crystal & space group & theory & electronic permittivity \\
\hline
SrMgHf2N4 & Cmcm & ML-r2SCAN & 7.42 \\